Provenance: each value below was estimated by a machine-learned model emulating the named method, and none was calculated or measured. Some random noise has been added.

The estimated DFT-r2SCAN prediction for the segregation energy (negative when the best interface site is more stable than a site inside the semiconductor) of a single vanadium interstitial in the interfacial region of TiIr3/Si(100) (remark: an idealized interface) is -2.2 eV.
The segregation energy (final minus initial energy as the dopant leaves the semiconductor interior for the best interface site) that estimated DFT-r2SCAN assigns to a single Zr interstitial placed at the ZrPt3 (relaxed from COD 1522858)-on-SiGe(110) interface (remark: an idealized interface) is about -2.3 eV.
As for the Sc_i defect trapped by the Sb2V cluster in diamond cubic Si (remark: all defects neutral), the incremental interstitial binding energy with estimated DFT-HSE06 comes out at 2.7 eV.
For the H-C pair (H_i–C_Mg) in rock salt MgO, the estimated DFT-HSE06 pairing energy (energy cost of separating the pair) for neutral defects is 4.0 eV.
The estimated DFT-HSE06 result for the capture energy (drop in energy on adding one neutral interstitial to the neutral cluster) of the defect in diamond cubic Si (Fd-3m) made by adding the Cu_i defect to a cluster of three Be substituted next to a vacancy is 2.4 eV.
In the case of Au at an interstitial site at the Si(111) face beneath a layer of ScSi (remark: an idealized interface), the energy of segregation (dopant at the optimal interface site minus dopant in the semiconductor) from estimated DFT-r2SCAN is -1.9 eV.
Next is a defect pair of a Mo interstitial and S on the O site (Mo_i–S_O) in antiferrodistortive STO, where estimated DFT-HSE06 puts the binding energy (positive if they attract) (between neutral defects) at about 0.63 eV.
